Estimated by a model fitted to DFT

Formula; Functional; Remark; Interfacial work of separation [J m-2]
Pm-3m NdCd(100) on P-3m1 Ni2In3(10-10); surrogate r2SCAN+rVV10; -; 2.84
tetragonal TiAl(110) with a C49 ZrSi₂(001) overlayer; surrogate r2SCAN+rVV10; -; 2.79
orthorhombic Y₃TaO₇(110) with a trigonal CaO₂H₂(0001) overlayer; surrogate r2SCAN+rVV10; -; 0.91
Pnma Ni2Si(101) on Fm-3m Pb(111); surrogate r2SCAN+rVV10; -; 2.08
Pm-3m NdZn(100) on P63/mmc Ru(10-11); surrogate r2SCAN+rVV10; -; 3.97
P-6m2 WC(10-10) on I4/mcm Zr2Si(211); surrogate r2SCAN+rVV10; -; 4.71
cubic TaN(100) with a tetragonal TaP(103) overlayer; surrogate r2SCAN+rVV10; -; 2.38
orthorhombic BaCu₂Se₂(101) with a 1T-PtTe₂(0001) overlayer; surrogate r2SCAN+rVV10; this method failed a lab check: work of separation; 0.45
C2/m Nb2Se(100) on P-6m2 MoC(10-10); surrogate r2SCAN+rVV10; -; 2.81
Im-3m Na(100) on I4/mcm SrS2(001); surrogate r2SCAN+rVV10; this method failed a lab check: work of separation; 1.99
hexagonal Be(0001) with an orthorhombic Cu₂GeTe₃(010) overlayer; surrogate r2SCAN+rVV10; -; 0.96
P63/mcm Hf5Ge3(10-11) on Im-3m Fe(110); surrogate r2SCAN+rVV10; -; 3.66